Rough figures, taken from calculations and perturbed at random

TaC in Fm-3m, O migration by the vacancy mechanism, rock-salt, on C's site, paired with a vacancy of C by approximate r²SCAN => barrier to long-range migration in three dimensions 2.71 eV
β-gallia in C2/m, complex formed by a substitutional Li impurity at the Ga site and a substitutional Be impurity at the Ga site (Li_Ga–Be_Ga) by approximate HSE06 => Eb (Be_Ga^{-1} + Li_Ga^{-1} ⇌ (Be_Ga-Li_Ga)^{-2}, > 0 is attractive) -0.07 eV